Estimates for ideal, clean interfaces

* MnF2(100) covered by CaF2(110): ML-r2SCAN+rVV10 work of separation W_sep 0.67 J/m²
* Mo3Ga(100) covered by LaZn(110): ML-r2SCAN+rVV10 work of separation W_sep 3.14 J/m²
* Mg2SiO4(100) covered by In(001): ML-r2SCAN+rVV10 (remark: this method failed a lab check: work of separation) work of separation W_sep 0.64 J/m²
* Nb6C5(021) covered by Pt(100): ML-r2SCAN+rVV10 work of separation W_sep 4.13 J/m²